Machine-learning estimates, not calculations

crystal	symmetry	system	functional	result
alpha-Al2O3	R-3c	one Ni atom in an interstitial position next to the H_i defect	surrogate HSE06	binding energy with the Fermi level at the valence band's top -1.22 eV
C	Fd-3m	complex of a Li atom at an interstitial site and a Ni interstitial	estimated HSE06	pair binding energy for a Fermi level at the conduction band's bottom 2.17 eV
quartz (SiO2)	P3221	nearest-neighbor pair of rhenium on the silicon site and nitrogen at an oxygen site	estimated HSE06	charge-neutral pair binding energy 3.04 eV
w-AlN	-	Mn_Al-Nb_Al pair	ML-estimated HSE06	neutral complex dissociation energy 2.55 eV
4H-SiC	-	Sr on the C sublattice paired with the O-on-C substitution at nearest-neighbour distance	estimated HSE06	Fermi-level-dependent binding energy at the valence band's top -0.92 eV
silicon	-	Cr_i-Cu_i complex	ML-predicted HSE06	binding energy (positive if they attract) (between neutral defects) 0.66 eV
β-Ga2O3	-	W_Ga-Li_i complex	ML-estimated HSE06	association energy for W_Ga(+2) + Li_i(+1) → W_Ga–Li_i(+3) -0.7 eV
crystalline InGaZnO4, with Ga and Zn ordered in rows	-	nearest-neighbor pair of a F_i interstitial and a Cd_Zn substitution	estimated HSE06	binding energy (positive if they attract) (between neutral defects) 0.26 eV
ZB InP	-	substitutional N impurity at the P site paired with the vanadium interstitial	surrogate HSE06	association energy for (N_P-vanadium_i)^•• from N_P^× + vanadium_i^•• (positive = bound) 0.34 eV
rhombohedral LaAlO3	R-3c	Mo substituting for La next to the C interstitial	ML-predicted HSE06	association energy for Mo_La(+1) + C_i(+4) → Mo_La–C_i(+5) 0.57 eV
zinc-blende ZnS	F-43m	Ta_Zn-H_i complex	ML-estimated HSE06	defect-pair binding energy for Ta_Zn(+1) + H_i(-1) → Ta_Zn–H_i(0) 1.09 eV
diamond-cubic Ge	Fd-3m	Ge monovacancy next to Zn on the Ge sublattice	estimated HSE06	equilibrium binding energy at the conduction band's bottom -0.1 eV
monoclinic HfO2	P21/c	Ag_Hf-N_i complex	ML-predicted HSE06	neutral-state association energy 4.51 eV
2H-MoS2	P63/mmc	Re on Mo's site next to Si on Mo's site	ML-estimated HSE06	Fermi-level-dependent binding energy at the valence band's top 0.05 eV
periclase (MgO)	-	titanium substituting for magnesium paired with yttrium at a magnesium site	ML-predicted HSE06	binding energy (positive if they attract) (Fermi level at the valence band's top) -0.81 eV
zinc-blende CdTe	F-43m	1NN complex of a single Cd atom replacing Te with one C atom in place of a host Cd atom	surrogate HSE06	binding energy (positive if they attract) (C_Cd(0) + Cd_Te(0) → C_Cd–Cd_Te(0)) 1.61 eV
β-Si3N4	-	interstitial Na atom next to Ti occupying one Si site	ML-HSE06	reaction energy gain for Ti_Si(-1) + Na_i(-1) → Ti_Si–Na_i(-2) 0.58 eV
Hf0.5Zr0.5O2 in hafnia's polar orthorhombic form, with Hf and Zr in alternate (001) planes	-	1NN complex of K at an interstitial site with the Mg_Hf substitutional defect	estimated HSE06	binding energy (positive if they attract) (Fermi level at mid-gap) 0.99 eV
monoclinic ZrO2	-	Ta on Zr's site next to Zn on Zr's site	ML-HSE06	binding energy (positive if they attract) (between neutral defects) 3.78 eV
hafnon, HfSiO4	-	complex of one Be atom in an interstitial position and Ti on the Hf sublattice at nearest-neighbour separation	ML-predicted HSE06	binding energy (positive if they attract) (Ti_Hf(0) + Be_i(+2) → Ti_Hf–Be_i(+2)) 0.42 eV
argutite (GeO2)	-	complex of fluorine on the oxygen site and yttrium on the germanium site	ML-HSE06	binding energy (positive if they attract) (F_O(+1) + Y_Ge(0) → F_O–Y_Ge(+1)) 0.67 eV
cubic Sc2O3	Ia-3	vacancy on the O site beside a Be atom occupying a Sc site	ML-HSE06	binding energy (positive if they attract) (Be_Sc(-1) + v_O(0) → Be_Sc–v_O(-1)) 0.23 eV
cubic GaAs	-	B on Ga's site next to W on Ga's site	ML-predicted HSE06	binding energy associated with B_Ga(0) + W_Ga(-1) → B_Ga–W_Ga(-1) 0.02 eV
SiGe, ordered as zinc blende (the real alloy is random)	-	C on Si's site next to Se on Si's site	ML-predicted HSE06	association energy for C_Si(0) + Se_Si(+1) → C_Si–Se_Si(+1) 0.15 eV